Estimated by a model fitted to DFT

Formula; Theory; Remark; Work per unit area to separate the interface into two free surfaces [J/m^2]
I4/mmm La2BiO2(101) on P63/mmc Mg(0001); ML-r²SCAN+rVV10; -; 1.19
film of Co₂MnSi(110) on Na(110); ML-r²SCAN+rVV10; -; 1.4
film of InPO₄(011) on AgTcO₄(001); ML-r²SCAN+rVV10; -; 0.89
film of δ-NbN(100) on NiSb(10-10); ML-r²SCAN+rVV10; -; 1.27
Pnma TiSi(110) on R3m GeTe(11-20); ML-r²SCAN+rVV10; this method failed a lab check: work of separation; 1.3
film of Hf₂Si(211) on Yb(100); ML-r²SCAN+rVV10; -; 2.1
film of Cd(0001) on Cu(110); ML-r²SCAN+rVV10; -; 2.26
film of hexagonal La(0001) on RbAu(110); ML-r²SCAN+rVV10; this method failed a lab check: work of separation; 1.22
film of Al(111) on ZnSiO₃(100); ML-r²SCAN+rVV10; this method failed a lab check: work of separation; 1.48
Pm-3m LuMg(111) on R-3m RbDyO2(0001); ML-r²SCAN+rVV10; this method failed a lab check: work of separation; 0.24
film of ThNi₂(0001) on Ru₂Si(100); ML-r²SCAN+rVV10; -; 5.69
film of Mg₄Ta₂O₉(0001) on BeF₂(10-10); ML-r²SCAN+rVV10; -; 1.32
film of TaMoN(001) on SrCO₃(001); ML-r²SCAN+rVV10; this method failed a lab check: work of separation; 0.97
film of YH₂(110) on TiB₂(10-11); ML-r²SCAN+rVV10; -; 1.89
film of SiC₂N₄(100) on Na₄OI₂(001); ML-r²SCAN+rVV10; -; 0.36
film of SrPd₅(11-21) on Ta(111); ML-r²SCAN+rVV10; -; 4.27